{"compound": "C12H17NO3", "space_group": "P-1, triclinic", "system": "H vacancy", "method": "ML-HSE06", "remark": "further charges may be stable", "transition level ε(+1/0) measured from the VBM [eV]": 1.14}
{"compound": "mercury zinc sulfide Hg4ZnS5", "space_group": "R3m, rhombohedral", "system": "S self-interstitial", "method": "ML-r2SCAN with HSE06 band edges", "remark": "further charges may be stable", "transition level ε(+1/0) measured from the VBM [eV]": 0.55}